{"compound": "monolayer phosphorene on a TaS2 electrode", "method": "ML-r²SCAN+rVV10 with HSE06 band edges", "remark": "this method failed a lab check", "n-type Schottky barrier [eV]": 1.36}
{"compound": "monolayer MoSe2 on an IrO2(110) electrode", "method": "ML-r²SCAN+rVV10 with HSE06 band edges", "remark": "this method failed a lab check", "n-type Schottky barrier [eV]": 1.53}
{"compound": "monolayer GaSe on an Ag(110) electrode", "method": "ML-r²SCAN+rVV10 with HSE06 band edges", "remark": "this method failed a lab check", "n-type Schottky barrier [eV]": 0.53}
{"compound": "monolayer PtSe2 on an Al(100) electrode", "method": "ML-r²SCAN+rVV10 with HSE06 band edges", "remark": "this method failed a lab check", "n-type Schottky barrier [eV]": 0.94}